Properties predicted by machine learning (not simulated directly):

Calculations on Na2CuAlTe4 [I-42m] with ML-DFT-HSE06 yield an estimated energy gap of 0.00 eV.